# Neural-network predictions for real and hypothetical materials (not calculations)

| crystal | symmetry | theory | lowest free-carrier plasma energy [eV] |
|---|---|---|---|
| WMoPt4 | Pmmm | ML-r2SCAN meta-GGA | 3.79 |
| SrCo2Ag5 | #71 | ML-r2SCAN meta-GGA | 3.43 |
| Sr2Co2Mo10P9 | C2/m | ML-r2SCAN meta-GGA | 1.05 |
| YFe3AsGa | P6/mmm | ML-r2SCAN meta-GGA | 1.95 |
| ZrAu6Zn5 | Cmmm | ML-r2SCAN meta-GGA | 4.06 |
| Ba2Ca4Bi3Br2 | #139 | ML-r2SCAN+rVV10 | 0.45 |
| Ti2Pt9Te | #123 | ML-r2SCAN meta-GGA | 1.85 |
| YCo2IrO8 | #65 | ML-r2SCAN meta-GGA | 0.93 |